Output of a DFT surrogate for possibly hypothetical materials:

| crystal | space group | case | theory | remark | result |
|---|---|---|---|---|---|
| Sr6Zn2Sn15Pd3 | Cm | - | ML-r2SCAN | - | estimated energy gap 0.00 eV |
| Sr$_5$Br$_3$O$_{12}$F | P6$_3$/m, hexagonal | - | ML-r2SCAN | - | clamped-ion dielectric permittivity ε(∞) 2.94 |
| Zr3TiO8 | I-42m | Y on Zr's site, in the growth that favours it most | ML-r²SCAN with HSE06 band edges | further charges may be stable | defect formation energy with E$_F$ halfway between the VBM and CBM 0.05 eV |
| GeSb2Te4 | R3m | - | ML-r²SCAN and r²SCAN+rVV10 | - | low-frequency dielectric constant 110 |
| GeTa3C | C2/m | - | ML-r2SCAN | - | plasma energy 3.47 eV |
| Ti3O3N2 | Cmcm | Nb on Ti's site | ML-r²SCAN with HSE06 band edges | further charges may be stable | (-/0) thermodynamic transition level above the valence band edge 2.84 eV |
| Ni(001)/KMgF$_3$(110) (cubic perovskite type) interface | - | - | ML-r²SCAN+rVV10 with HSE06 band edges | - | φ$_{Bn}$ 3.38 eV |
| Nb$_3$Y/amorphous Al$_2$O$_3$, with 2 O/nm² at the interface | - | - | ML-r2SCAN | a learned potential made the glass; this method failed a lab check | effective work function 3.49 eV |
| ordered Na$_{1.5}$Li$_{0.5}$SiN$_2$ | R$\bar{3}$, rhombohedral | - | ML-HSE06 | - | estimated energy gap 3.89 eV |
| β-Al0.75In0.25GaO3/β-Al0.5Ga1.5O3 on β-Ga2O3(010) | - | - | an ML model of a dielectric-dependent hybrid+SOC | this method failed a lab check | hole barrier from β-Al$_{0.75}$In$_{0.25}$GaO$_3$ into β-Al$_{0.5}$Ga$_{1.5}$O$_3$ -0.06 eV |
| pyrochlore In$_2$Mn$_2$O$_7$ | - | oxygen vacancy hopping, ion charge: -2, path: the easiest | ML-HSE06 on a learned potential's paths | - | migration energy barrier 0.82 eV |
| Na3AlF6 | P21/c | interstitial Al | ML-r²SCAN with HSE06 band edges | further charges may be stable | (-/0) thermodynamic transition level above the valence band edge 8.51 eV |
| 1L-HfS$_2$ in contact with Sc(10$\bar{1}$0) | - | - | ML-r²SCAN+rVV10 with HSE06 band edges | this method failed a lab check | φ$_{Bn}$ 0.46 eV |
| Ga$_7$Co$_5$Sc (010) surface | Imm2, orthorhombic | - | ML-r2SCAN | - | E$_{vac}$ − E$_F$ 4.44 eV |
| ordered Al$_2$Se$_{1.5}$S$_{1.5}$ | P2$_1$/c, monoclinic | - | ML-HSE06 | - | estimated energy gap 3.37 eV |
| P63/m Si3N4(11-20) on Fm-3m Rb2PbCl6(110) | - | - | ML-r²SCAN+rVV10 | this method failed a lab check | work of separation (WoS) 0.93 J m-2 |
| Zn$_5$Er | P6$_3$/mmc, hexagonal | - | ML-r2SCAN | - | shear modulus of elasticity 56 GPa |
| Mo$_4$PdTi | Pmm2, orthorhombic | - | ML-r2SCAN | - | shear modulus of elasticity 88 GPa |
| gold in nickel at 750 K | - | - | ML-r2SCAN | - | grain-boundary segregation free energy ΔG$_{seg}$ -0.60 eV |
| ZrCuGe$_3$O$_9$ | P$\bar{6}$c2, hexagonal | - | ML-r2SCAN | without LO-TO splitting | maximum zone-center phonon frequency (no LO-TO splitting) 944 cm-1 |
| interface of Ge$_{0.9375}$Sn$_{0.0625}$ with GaSb grown on InAs(110) | - | - | ML-HSE06+SOC | this method failed a lab check | hole barrier from Ge$_{0.9375}$Sn$_{0.0625}$ into GaSb 0.13 eV |
| Cu$_3$Sn(100)/AlAsO$_4$(0001) interface | - | - | ML-r²SCAN+rVV10 | this method failed a lab check | work of separation (WoS) 0.78 J m-2 |
| rhenium in tantalum at 750 K | - | - | ML-r2SCAN | - | grain-boundary segregation free energy ΔG$_{seg}$ -0.14 eV |
| aluminum phosphorus germanium oxide glass (Al$_{0.78}$P$_{0.17}$Ge$_{0.05}$O$_{1.695}$) | - | - | ML-r²SCAN+rVV10 | a learned potential made the glass | modulus of elasticity in tension 127 GPa |